{"compound": "K₂SrPaS₄", "space_group": "P2/m", "system": "temperature: 300", "method": "ML-r²SCAN", "isotropic average of the lattice thermal conductivity tensor at 300 K without isotopic disorder (phonon Boltzmann equation, r2SCAN meta-GGA) [W m⁻¹ K⁻¹]": 3.21}
{"compound": "ordered MgTe₀.₂₅S₀.₇₅", "space_group": "R3m", "method": "ML-r²SCAN", "isotropic average of the lattice thermal conductivity tensor at 300 K without isotopic disorder (phonon Boltzmann equation, r2SCAN meta-GGA) [W m⁻¹ K⁻¹]": 12.0}
{"compound": "pyrochlore Gd₂Sn₂O₇", "method": "ML-r²SCAN", "isotropic average of the lattice thermal conductivity tensor at 300 K without isotopic disorder (phonon Boltzmann equation, r2SCAN meta-GGA) [W m⁻¹ K⁻¹]": 4.4}
{"compound": "AgMg₂ScSe₄", "space_group": "Cm", "system": "at 300 K", "method": "ML-r²SCAN+rVV10", "isotopically pure lattice thermal conductivity [W m⁻¹ K⁻¹]": 1.05}
{"compound": "Tl₂RaSnS₄", "space_group": "P-42₁c", "system": "temperature: 300", "method": "ML-r²SCAN+rVV10", "isotropic average of the lattice thermal conductivity tensor at 300 K without isotopic disorder (phonon Boltzmann equation, r2SCAN meta-GGA) [W m⁻¹ K⁻¹]": 0.43}
{"compound": "AgMg₂WO₆", "space_group": "P1", "system": "at 300 K", "method": "ML-r²SCAN", "isotopically pure lattice thermal conductivity [W m⁻¹ K⁻¹]": 3.9}
{"compound": "LaGaO₃", "space_group": "Pnma", "system": "at 300 K", "method": "ML-r²SCAN", "isotopically pure lattice thermal conductivity [W m⁻¹ K⁻¹]": 4.9}
{"compound": "Ba₂ZnFe₅B₂O₁₄", "space_group": "P222", "system": "at 300 K", "method": "ML-r²SCAN+U", "isotopically pure lattice thermal conductivity [W m⁻¹ K⁻¹]": 2.44}
{"compound": "Mg2Ge3S8", "space_group": "C2/m", "system": "at 300 K", "method": "ML-r²SCAN+rVV10", "isotopically pure lattice thermal conductivity [W m⁻¹ K⁻¹]": 4.8}
{"compound": "Cs₂SrF₄", "space_group": "I4/mmm", "system": "at 300 K", "method": "ML-r²SCAN", "isotopically pure lattice thermal conductivity [W m⁻¹ K⁻¹]": 1.11}
{"compound": "ordered Ga₀.₂₅Al₀.₇₅Sb", "space_group": "Pmn2₁", "method": "ML-r²SCAN+rVV10", "isotropic average of the lattice thermal conductivity tensor at 300 K without isotopic disorder (phonon Boltzmann equation, r2SCAN meta-GGA) [W m⁻¹ K⁻¹]": 34}
{"compound": "Lu(SeO₃)Br", "space_group": "Pnma", "system": "at 300 K", "method": "ML-r²SCAN", "isotopically pure lattice thermal conductivity [W m⁻¹ K⁻¹]": 1.92}
{"compound": "Mg₂BeZnSn₄As₈", "space_group": "P-1", "system": "temperature: 300", "method": "ML-r²SCAN", "isotropic average of the lattice thermal conductivity tensor at 300 K without isotopic disorder (phonon Boltzmann equation, r2SCAN meta-GGA) [W m⁻¹ K⁻¹]": 11.4}
{"compound": "CsMgTaO₄", "space_group": "I-4", "system": "at 300 K", "method": "ML-r²SCAN", "isotopically pure lattice thermal conductivity [W m⁻¹ K⁻¹]": 1.32}
{"compound": "Na21Rh8I3F42", "space_group": "Pc", "system": "at 300 K", "method": "ML-r²SCAN", "isotopically pure lattice thermal conductivity [W m⁻¹ K⁻¹]": 0.92}
{"compound": "Lu₄HfSi₂O₁₂", "space_group": "Pmmn", "method": "ML-r²SCAN", "isotropic average of the lattice thermal conductivity tensor at 300 K without isotopic disorder (phonon Boltzmann equation, r2SCAN meta-GGA) [W m⁻¹ K⁻¹]": 9.8}
{"compound": "Mg₂B₂O₅", "space_group": "P2₁2₁2₁", "system": "at 300 K", "method": "ML-r²SCAN", "isotopically pure lattice thermal conductivity [W m⁻¹ K⁻¹]": 8.9}
{"compound": "Ca2Ga4Th5O18", "space_group": "Cccm", "method": "ML-r²SCAN", "isotropic average of the lattice thermal conductivity tensor at 300 K without isotopic disorder (phonon Boltzmann equation, r2SCAN meta-GGA) [W m⁻¹ K⁻¹]": 3.10}
{"compound": "K2PbF4", "space_group": "Pbam", "system": "at 300 K", "method": "ML-r²SCAN", "isotopically pure lattice thermal conductivity [W m⁻¹ K⁻¹]": 1.21}
{"compound": "Na₃BeZn₂P₃", "space_group": "Cmcm", "system": "temperature: 300", "method": "ML-r²SCAN", "isotropic average of the lattice thermal conductivity tensor at 300 K without isotopic disorder (phonon Boltzmann equation, r2SCAN meta-GGA) [W m⁻¹ K⁻¹]": 2.42}
{"compound": "C₂₂H₂₈K₂O₁₄", "space_group": "P-1", "method": "ML-r²SCAN+rVV10", "isotropic average of the lattice thermal conductivity tensor at 300 K without isotopic disorder (phonon Boltzmann equation, r2SCAN meta-GGA) [W m⁻¹ K⁻¹]": 1.24}
{"compound": "RbNbTe2", "space_group": "P-6m2", "system": "temperature: 300", "method": "ML-r²SCAN+rVV10", "isotropic average of the lattice thermal conductivity tensor at 300 K without isotopic disorder (phonon Boltzmann equation, r2SCAN meta-GGA) [W m⁻¹ K⁻¹]": 4.2}
{"compound": "AlF₃", "space_group": "I4₁32", "system": "at 300 K", "method": "ML-r²SCAN+U", "isotopically pure lattice thermal conductivity [W m⁻¹ K⁻¹]": 10.2}
{"compound": "C₂H₈CaN₈O₆", "space_group": "C2/c", "method": "ML-r²SCAN", "isotropic average of the lattice thermal conductivity tensor at 300 K without isotopic disorder (phonon Boltzmann equation, r2SCAN meta-GGA) [W m⁻¹ K⁻¹]": 2.08}
{"compound": "NiGaF5", "space_group": "Immm", "system": "at 300 K", "method": "ML-r²SCAN+U", "isotopically pure lattice thermal conductivity [W m⁻¹ K⁻¹]": 7.5}
{"compound": "NiPdF₆", "space_group": "R-3", "system": "at 300 K", "method": "ML-r²SCAN", "isotopically pure lattice thermal conductivity [W m⁻¹ K⁻¹]": 12.7}
{"compound": "KGeSb", "space_group": "P3m1", "system": "temperature: 300", "method": "ML-r²SCAN", "isotropic average of the lattice thermal conductivity tensor at 300 K without isotopic disorder (phonon Boltzmann equation, r2SCAN meta-GGA) [W m⁻¹ K⁻¹]": 2.69}
{"compound": "Cs₂MgSnTe₄", "space_group": "I-42m", "system": "temperature: 300", "method": "ML-r²SCAN+rVV10", "isotropic average of the lattice thermal conductivity tensor at 300 K without isotopic disorder (phonon Boltzmann equation, r2SCAN meta-GGA) [W m⁻¹ K⁻¹]": 1.07}
{"compound": "Cs₂NaMnO₄", "space_group": "P2₁/m", "system": "at 300 K", "method": "ML-r²SCAN+U", "isotopically pure lattice thermal conductivity [W m⁻¹ K⁻¹]": 0.82}
{"compound": "SrMgAg₂GeSe₃O₄", "space_group": "I-42m", "system": "temperature: 300", "method": "ML-r²SCAN", "isotropic average of the lattice thermal conductivity tensor at 300 K without isotopic disorder (phonon Boltzmann equation, r2SCAN meta-GGA) [W m⁻¹ K⁻¹]": 0.77}
{"compound": "Cu2MgSiTe4", "space_group": "I-42m", "method": "ML-r²SCAN", "isotropic average of the lattice thermal conductivity tensor at 300 K without isotopic disorder (phonon Boltzmann equation, r2SCAN meta-GGA) [W m⁻¹ K⁻¹]": 6.3}
{"compound": "Pt₃TiO₈", "space_group": "P-1", "system": "at 300 K", "method": "ML-r²SCAN+U", "isotopically pure lattice thermal conductivity [W m⁻¹ K⁻¹]": 23.8}